Estimated by a model fitted to DFT

{"formula": "P63/mmc Pr(0001) on P-3m1 Pd3P2S8(0001)", "xc": "ML-estimated r²SCAN+rVV10", "remark": "this method failed a lab check: work of separation", "interface separation energy [J m⁻²]": 2.13}